Values estimated by a neural network for materials that may not exist (not first-principles results)

Mg4In5 (Cmmm), (221) surface
functional: ML-RPBE
adsorption energy of H by RPBE: 0.16 eV